All values below are estimates from a machine-learned model of what the named method would give, not calculations or measurements. Some random noise has been added.

Within ML-r2SCAN, the segregation energy (best interface site versus semiconductor bulk, negative values favour pile-up) for Sb occupying one Si site in the interfacial region of LaGe/Si(110) (remark: an idealized interface) comes to -1.4 eV.
Evaluating the segregation energy (final minus initial energy as the dopant leaves the semiconductor interior for the best interface site) for an interstitial Ag atom placed at the MoIr-on-SiGe(001) interface (remark: an idealized interface) with ML-r2SCAN gives -2.5 eV.
Using ML-r2SCAN, we find that the dopant segregation energy (positive if the dopant prefers the semiconductor interior to every interface site) for Ga substituting for Si where RhGa meets Si(001) (remark: an idealized interface) is -0.9 eV.
The segregation energy (final minus initial energy as the dopant leaves the semiconductor interior for the best interface site) obtained with ML-r2SCAN for the Sb-on-Si substitution sitting between the MgGa2 film and the Si(111) surface (remark: an idealized interface) is -1.15 eV.
According to ML-r2SCAN, the segregation energy (best interface site versus semiconductor bulk, negative values favour pile-up) for an interface between Mo and SiGe(001) containing Al on the Si sublattice (remark: an idealized interface) equals -1.3 eV.
We report the ML-r2SCAN segregation energy (minimum dopant energy over interface sites minus its energy within the semiconductor) for the In-on-Si substitution at the interface of amorphous Ta0.7La0.3O2.2 on Si(001) (remark: an idealized interface; a learned potential made the glass) as about 0.30 eV.
The ML-r2SCAN result for the bulk-to-interface segregation energy of the La/Ge(001) interface with interstitial Mn (remark: an idealized interface) is about -2.4 eV.
